{"compound": "(100) monoclinic ordered Zr0.5Ti0.5S3 surface", "space_group": "No. 6", "system": "from the bulk band edges", "method": "ML-r²SCAN+rVV10", "ionization potential [eV]": 5.60}
{"compound": "(001) triclinic CsRbCdCu2GeSe2 surface", "space_group": "No. 2", "system": "from the bulk band edges", "method": "ML-r²SCAN+rVV10", "ionization potential [eV]": 1.96}
{"compound": "(100) orthorhombic Ag8Bi3SbP4S16 surface", "space_group": "No. 31", "system": "from the bulk band edges", "method": "ML-r²SCAN+rVV10", "ionization potential [eV]": 5.60}
{"compound": "(001) monoclinic Si2B11As surface", "space_group": "No. 8", "system": "from the bulk band edges", "method": "ML-r²SCAN", "ionization potential [eV]": 5.82}